Machine-learning estimates, not calculations

{"compound": "cubic MgPd (110) on hexagonal RhTe (101̄0)", "method": "ML-estimated r²SCAN+rVV10", "work of separation per unit area [J/m2]": 1.45}
{"compound": "tetragonal V₃S (110) on cubic ThNiSn (100)", "method": "ML-estimated r²SCAN+rVV10", "remark": "this method failed a lab check: work of separation", "work of separation per unit area [J/m2]": 2.19}
{"compound": "P-3m1 La2O2S(01-11) on R-3m RbTmS2(10-11)", "method": "ML-estimated r²SCAN+rVV10", "work of separation per unit area [J/m2]": 0.87}
{"compound": "cubic Ir (111) on cubic VTc (110)", "method": "ML-estimated r²SCAN+rVV10", "work of separation per unit area [J/m2]": 5.93}
{"compound": "P21212 Pd7Se4(100) on P4/nmm Ta2Se(001)", "method": "ML-estimated r²SCAN+rVV10", "work of separation per unit area [J/m2]": 0.9}
{"compound": "tetragonal MnIr (112) on cubic LaRh₂ (100)", "method": "ML-estimated r²SCAN+rVV10", "work of separation per unit area [J/m2]": 3.76}
{"compound": "Pd (111)/Ta-terminated Ta₂B (001) interface", "method": "ML-estimated r²SCAN+rVV10", "remark": "this method has passed no lab check, and failed one on pairs that react", "interface separation energy [J/m2]": 5.44}
{"compound": "orthorhombic CoGe₂ (110) on rhombohedral LaCuO₂ (011̄2)", "method": "ML-estimated r²SCAN+rVV10", "remark": "this method failed a lab check: work of separation", "work of separation per unit area [J/m2]": 1.42}
{"compound": "hexagonal Sc₅Ge₃ (0001) on tetragonal PdHg (101)", "method": "ML-estimated r²SCAN+rVV10", "work of separation per unit area [J/m2]": 2.64}
{"compound": "hexagonal Hf (101̄0) on rhombohedral Ga₃PO₇ (112̄0)", "method": "ML-estimated r²SCAN+rVV10", "remark": "this method failed a lab check: work of separation", "work of separation per unit area [J/m2]": 4.07}
{"compound": "tetragonal In (110) on orthorhombic GeS (001)", "method": "ML-estimated r²SCAN+rVV10", "remark": "this method failed a lab check: work of separation", "work of separation per unit area [J/m2]": 0.48}
{"compound": "P63/mmc Ti3AlC2(0001) on P63/mmc K3Sb(10-10)", "method": "ML-estimated r²SCAN+rVV10", "remark": "this method failed a lab check: work of separation", "work of separation per unit area [J/m2]": 1.02}
{"compound": "W (111) (Im3̄m) on cubic K (110)", "method": "ML-estimated r²SCAN+rVV10", "work of separation per unit area [J/m2]": 1.16}
{"compound": "trigonal La₂O₃ (0001) on tetragonal LaSF (001)", "method": "ML-estimated r²SCAN+rVV10", "work of separation per unit area [J/m2]": 0.81}
{"compound": "hexagonal LaZn₅ (101̄0) on cubic VIr₃ (100)", "method": "ML-estimated r²SCAN+rVV10", "work of separation per unit area [J/m2]": 4.36}
{"compound": "tetragonal In (101) on trigonal TiTe₂ (0001)", "method": "ML-estimated r²SCAN+rVV10", "work of separation per unit area [J/m2]": 0.55}
{"compound": "hexagonal ZrB₂ (101̄1) on trigonal CdAs₂O₆ (101̄0)", "method": "ML-estimated r²SCAN+rVV10", "remark": "this method failed a lab check: work of separation", "work of separation per unit area [J/m2]": 3.97}
{"compound": "V (110)/MgGa₂O₄ (001) interface", "method": "ML-estimated r²SCAN+rVV10", "remark": "this method failed a lab check: a work of adhesion's change between two substrates", "interface separation energy [J/m2]": 1.88}
{"compound": "tetragonal TiH₂ (112) on hexagonal Ti₃SiC₂ (101̄2)", "method": "ML-estimated r²SCAN+rVV10", "work of separation per unit area [J/m2]": 3.23}
{"compound": "cubic Ir₃Ge₇ (100) on tetragonal K₂HgO₂ (001)", "method": "ML-estimated r²SCAN+rVV10", "remark": "this method failed a lab check: work of separation", "work of separation per unit area [J/m2]": 0.63}
{"compound": "Fm-3m Li3Sb(111) on Pnnm CaCl2(110)", "method": "ML-estimated r²SCAN+rVV10", "work of separation per unit area [J/m2]": 0.41}
{"compound": "P63/mmc Ho(0001) on Pm-3m HoMg(110)", "method": "ML-estimated r²SCAN+rVV10", "work of separation per unit area [J/m2]": 2}
{"compound": "cubic ZnAl₂O₄ (110) on cubic BeTe (110)", "method": "ML-estimated r²SCAN+rVV10", "work of separation per unit area [J/m2]": 1.55}
{"compound": "tetragonal FePd (101) on hexagonal BaNiO₃ (101̄0)", "method": "ML-estimated r²SCAN+rVV10", "remark": "this method failed a lab check: work of separation", "work of separation per unit area [J/m2]": 1.34}
{"compound": "orthorhombic YSi (001) on cubic CoSi₂ (110)", "method": "ML-estimated r²SCAN+rVV10", "work of separation per unit area [J/m2]": 2.61}
{"compound": "cubic DyH₂ (111) on hexagonal CaAgAs (101̄0)", "method": "ML-estimated r²SCAN+rVV10", "remark": "this method failed a lab check: work of separation", "work of separation per unit area [J/m2]": 1.47}
{"compound": "cubic YRh₂ (100) on cubic Nb₃Te (111)", "method": "ML-estimated r²SCAN+rVV10", "work of separation per unit area [J/m2]": 3.92}
{"compound": "Pm-3m Ba3SnO(100) on R-3m NaLuS2(10-14)", "method": "ML-estimated r²SCAN+rVV10", "remark": "this method failed a lab check: work of separation", "work of separation per unit area [J/m2]": 1.08}
{"compound": "monoclinic Hf₂Te (001) on tetragonal MnGa (001)", "method": "ML-estimated r²SCAN+rVV10", "work of separation per unit area [J/m2]": 2.03}
{"compound": "Ir (111)/α-cristobalite-type SiO₂ (101) interface", "method": "ML-estimated r²SCAN+rVV10", "remark": "this method failed a lab check: a work of adhesion's change between two substrates", "interface separation energy [J/m2]": 0.42}
{"compound": "Fm-3m Pb(111) on P63/mmc LiO(10-10)", "method": "ML-estimated r²SCAN+rVV10", "remark": "this method failed a lab check: work of separation", "work of separation per unit area [J/m2]": 0.43}
{"compound": "hexagonal Cd (101̄0) on cubic YPd₃ (110)", "method": "ML-estimated r²SCAN+rVV10", "work of separation per unit area [J/m2]": 2.99}